Surrogate-model predictions

polar orthorhombic HfO2 in Pca21, complex of a vacancy on the Hf sublattice and a B-for-Hf substitution (V_Hf–B_Hf)
functional: estimated HSE06
remark: shallow levels aren't counted
trap level Et − Ev (3-/2-): 1.91 eV